Estimates, from a fitted model

For each compound: ML-estimated elastic constant C12 [GPa]; ML-estimated formation enthalpy [eV/atom]; ML-estimated volume per atom [Å^3]; ML-estimated hardness [GPa]; ML-estimated Debye temperature θ_D [kelvins]
Sc3.73Sn0.27 (Pm-3n) 42.9 -0.28 24.4 1.8 340
SrLiF3 41.9 -3.83 11.68 1.5 470
Zn12W 67 -0.02 14.86 3.6 300
CaAl3 29.8 -0.28 20.6 3.0 460
ZnNi0.04Au0.96 121 -0.23 15.50 2.1 190
SbFeNi 94 -0.17 15.71 4.8 320
AsCl5 4.43 -0.59 28.9 0.64 150
Tl0.94In0.06Cl (Im-3m) 14.7 -1.06 30.1 0.20 130
Nd4Y2Ti4Pt2O21 128 -3.14 12.43 9 450
Al0.744Sc0.186B2 92 -0.33 8.85 22 940
Rb3I5Cl6 7.2 -1.11 36.2 0.46 110
Sr3Ag4Te5 32.7 -1.01 29.2 1.0 170
ErPtAg5 92 -0.28 17.95 3.1 220
GaNi2.4Pd0.6 (Pm-3m) 141 -0.34 12.14 3.3 370
Mn2.43Fe0.47Ca0.1188Ba0.0012Al1.98Si3O12 110 -2.93 9.83 14 730
Sm0.2Er0.8Si1.67 53 -0.68 18.94 5.6 370
K3Mn2Bi3F20 24.2 -2.58 14.77 1.9 240
Ga2Al9PAs10 53 -0.58 22.4 6.0 380
Co4MnO8 121 -1.39 9.92 11 520
Lu3Yb0.96Y0.04O6 88 -3.90 13.95 12 390
NaTiF5 16.5 -3.43 14.35 2.0 340
KRb2Cl3 7.1 -2.25 34.2 0.11 180
SmNi10La2 96 -0.30 15.10 5.3 320
MnTe1.8Se0.2 (Pa-3) 23.1 -0.44 26.7 2.0 210
PtF8 14.7 -0.78 14.57 1.7 180
INbZr 50 -0.61 24.8 3.0 220
Cs2AgBiF6 34.8 -2.38 20.3 1.7 200
B2CCo2Y (I4/mmm) 145 -0.49 10.88 11 530
Te0.995S0.005 8.2 -0.02 34.1 0.72 150
Fe0.17Ni3.83 150 -0.03 10.97 1.3 470
Hf0.05Ti0.95SiO4 84 -3.21 10.70 15 730
K4Ba2GeF12 23.6 -3.39 16.91 1.2 280